Estimates from a network trained on simulations for known or invented materials (not first-principles results).

With ML-r2SCAN+rVV10, we obtain for a film of cubic Mg$_2$Sn(110) on orthorhombic HfSi$_2$(010) (remark: this method failed a lab check) a work of separation of 1.9 J/m².

With ML-HSE06, we obtain for a Br$_{i}$ center in orthorhombic Br$_3$HfNaO (Cmmm) (remark: further charges may be stable) a transition level above valence band (+1/0) of 1.7 eV.

Calculations on Ra3C2CeO9 (P-3m1) with ML-r²SCAN yield a hole mass of 2.4 m_e.

With ML-r²SCAN, we obtain for the Zr$_5$Ge$_3$/α-Ga$_2$O$_3$(11$\bar{2}$0) metal-semiconductor junction an interface energy of -3.7 J/m².